Estimates, from a fitted model

Columns: ML-estimated lattice thermal conductivity [W m⁻¹ K⁻¹]; ML-estimated Debye temperature [K]; ML-estimated atomic volume Ω [Å³]; ML-estimated bulk modulus [GPa]; ML-estimated thermal conductivity [W/(m K)]
Mn2SeS | 3.9, 229, 22.1, 52, 3.3
Ca(BeSb)₂ | 7.5, 320, 21.7, 57, 7.3
AsEu3Sb | 1.3, 204, 32.5, 42.5, 1.4
BaTl₃Ag₃Te₄ | 0.31, 137, 30.1, 32.7, 0.32
Fe₀.₉₈Tl₀.₀₂Te | 2.6, 186, 21.9, 31.3, 3.4
MgAgP | 1.8, 324, 17.99, 76, 2.0
Ag0.94InZn0.06Se2 | 0.45, 171, 27.0, 45.5, 0.8
ZnAg2Te4Si | 0.72, 179, 29.0, 43.1, 0.69
Ca₃AlSb₃ | 1.4, 253, 29.6, 41.2, 1.5
Pb₀.₃₂Sn₀.₆₈S | 0.71, 209, 24.8, 38.5, 0.58
cubic CoBiO [#216] | 4.6, 209, 16.56, 79, 7.9
FeSb₁.₉₄As₀.₀₆Te | 1.7, 227, 23.9, 56, 2.1
Ge₂Sb₁.₇Bi₀.₃Te₅ | 0.45, 178, 29.8, 38.7, 0.53
Ba3FeSb3Se3O5 | 1.2, 219, 21.9, 51, 1.1
Cs₇TaFe₂P₆ | 0.9, 153, 33.6, 21.5, 0.9
PbS₀.₉₆Te₀.₀₄ | 1.4, 191, 26.4, 52, 1.6
MgSb₃Pt₄ | 1.9, 215, 19.67, 134, 15
Ti₂Te₃Ru₂As₂Pt₂ | 2.9, 237, 18.81, 101, 1.9
SnBiS₃ | 1.4, 209, 24.2, 39.0, 1.0
GaTe3Ge | 1.4, 181, 29.8, 35.1, 1.0
LiCa₂Zn₂Sb₃ | 1.4, 248, 24.7, 43.9, 1.9
YbCd₂Ag₉ | 1.1, 196, 18.67, 86, 63
CrSnTe₃ | 1.5, 181, 28.8, 33.2, 1.2
BaGeSb2 | 1.3, 180, 33.4, 37.7, 1.9
Na₄Ge₂O₅ | 3.0, 413, 14.05, 53, 3.1
Y0.94Ce0.06AuSi [F-43m] | 3.5, 292, 20.3, 106, 3.5
ZnFe₂As₂ | 4.3, 284, 15.57, 82, 3.1
FeP2Te | 11, 384, 17.74, 86, 9
Tl3AgSSi2Se5 | 0.32, 142, 26.6, 25.7, 0.28
SrSe₂ | 2.2, 232, 28.1, 47.0, 1.7
RuAl3 | 4.5, 485, 15.44, 130, 10
SnAs₀.₀₈Bi₁.₉₂Te₄ | 0.46, 153, 32.5, 33.9, 0.68